Estimates, from a fitted model

# ML-estimated band gap [electron-volts]; ML-estimated electronic permittivity; ML-estimated point of fusion [kelvin]; ML-estimated thermal conductivity [W/(m K)]
Rb2TeH6 (Fm-3m, cubic): 3.61, 3.08, 539, 1.69
Gd0.75Ce0.25N: 1.05, 10.7, 2469, 3.29
Cs4Rb2DyI5Br4: 4.56, 2.89, 891, 0.355
yttrium aluminum selenide (Y1.2Al0.8Se3): 2.17, 6.2, 1429, 1.22
SrHf0.8Ti0.2O3 (Pm-3m): 4.15, 4.19, 2670, 4.31
GaBaAsO: 1.42, 7.4, 1517, 2.85
Tl4P2S11 (P-1, triclinic): 2.29, 5.8, 747, 0.77
Tl2Sn(SiSe3)2: 1.77, 8.0, 850, 0.486
Cs2NaBr2I: 5.69, 2.79, 809, 0.455
intermetallic Ba3.1825Sr0.1675Pr0.66Bi3: 0.23, 11.6, 1524, 0.57
manganese cobalt oxide (Mn5CoO6): 3.32, 4.85, 1833, 4.61
Ba1.655Eu0.069H2.447Br: 2.58, 4.02, 1101, 1.73
barium strontium tantalum oxide (Ba1.41Sr0.47Ta15O32): 0.34, 8.1, 2033, 2.58
europium sulfide (Eu2S3): 1.69, 7.9, 1834, 1.92
ordered MnTe0.8Se0.2: 1.90, 8.5, 1358, 1.86
tungsten molybdenum sulfide (W0.96Mo0.04S2): 2.07, 11.2, 1662, 101
gadolinium thallium oxide (GdTlO2): 2.75, 5.6, 1681, 1.64
LiH6N0.75P0.25O6: 4.88, 2.12, 456, 1.03
GaSb0.16As0.84: 1.01, 11.8, 1298, 11.5
Li0.75YAg0.25F4: 6.72, 2.13, 1088, 2.12
Sr0.59Y0.37Ge0.63Sb4.41Se8: 0.86, 15.8, 959, 0.59
potassium lanthanum selenide (KLaSe4): 1.76, 7.0, 1166, 1.12
Sr1.8Cd0.2ZnTeO6: 4.11, 3.68, 1760, 2.25
KInS0.06Se1.94: 2.49, 4.99, 1053, 1.13
K2NaCs3C6N6: 5.82, 2.30, 565, 0.93
Cs4GeTe4: 1.90, 4.55, 924, 0.51
Sr0.7Ca0.3In2O4: 3.78, 4.03, 2012, 2.82
RbBaSF: 4.32, 3.11, 1379, 1.46
rubidium ytterbium tungsten oxide (RbYbW2O8): 4.26, 3.81, 1727, 3.00
ytterbium erbium nickel antimonide (Yb0.25Er0.75Ni0.96Sb): 0.22, 15.6, 1718, 2.67
Mg0.21Mn0.79SiN2: 3.74, 4.83, 1918, 8.9
BaNa2O2 (C2/c): 4.24, 3.26, 1513, 3.17